# Machine-learning estimates for possibly hypothetical materials (not first-principles results)

formula, space group, functional, result
tetragonal manganese boride (Mn₂B), I4/mcm, ML-DFT-r2SCAN, plasma frequency 3.00 eV
tetragonal thallium mercury tin selenide (Tl₂HgSnSe₄), I4̄2m, ML-DFT-r2SCAN, electronic permittivity 9.3